{"formula": "Ca4BeNi2RhN4", "sg": "Pmmm", "xc": "ML-DFT-r2SCAN", "optical dielectric constant (real part, 633 nm)": 2.7}
{"formula": "Mn6Be2GaNi6", "sg": "Cm", "xc": "ML-DFT-r2SCAN", "optical dielectric constant (real part, 633 nm)": 1.1}
{"formula": "Y2Pt6Ag", "sg": "P4mm", "xc": "ML-DFT-r2SCAN", "optical dielectric constant (real part, 633 nm)": 0.0}
{"formula": "Sc2Pd3Ag3", "sg": "P6_3/mmc", "xc": "ML-DFT-r2SCAN", "optical dielectric constant (real part, 633 nm)": 3.1}
{"formula": "LaMnIrSi2", "sg": "I-4m2", "xc": "ML-DFT-r2SCAN", "optical dielectric constant (real part, 633 nm)": 4.6}
{"formula": "Ca4Ga3IrPd6", "sg": "C2", "xc": "ML-DFT-r2SCAN", "optical dielectric constant (real part, 633 nm)": -5.3}
{"formula": "Hf6Cu16Si7", "sg": "Fm-3m", "xc": "ML-DFT-r2SCAN", "optical dielectric constant (real part, 633 nm)": 4.5}
{"formula": "PdTeSe", "sg": "P3m1", "xc": "ML-r²SCAN+rVV10", "optical dielectric constant (real part, 633 nm)": -18.3}
{"formula": "Ca2MgIn6Sn7Au6", "sg": "P3_121", "xc": "ML-DFT-r2SCAN", "optical dielectric constant (real part, 633 nm)": -13.0}
{"formula": "MoRu3P2", "sg": "Pmn21", "xc": "ML-DFT-r2SCAN", "optical dielectric constant (real part, 633 nm)": 9.5}
{"formula": "Sc9Si2Sb3W3O", "sg": "R-3m", "xc": "ML-DFT-r2SCAN", "optical dielectric constant (real part, 633 nm)": 7.2}
{"formula": "TaCoFeGa", "sg": "F-43m", "xc": "ML-DFT-r2SCAN", "optical dielectric constant (real part, 633 nm)": 14.0}